Surrogate-model predictions

Compound & Method & Remark & Result \\
\hline
CoSi(001) with a Ta(110) overlayer & ML-predicted r²SCAN+rVV10 & this method has passed no lab check, and failed one on pairs that react & interface separation energy 4.6 J m-2 \\
I-42d CuAlSe2(103) on Fdd2 PtF4(110) & ML-predicted r²SCAN+rVV10 & - & work of separation per unit area 1.8 J m-2 \\
hexagonal SrAg5(0001)/orthorhombic BaAg2(011) interface & ML-predicted r²SCAN+rVV10 & - & work of separation per unit area 1.34 J m-2 \\
Fm-3m Na2Te(111) on R-3m Ba3V2O8(0001) & ML-predicted r²SCAN+rVV10 & - & work of separation per unit area 0.62 J m-2 \\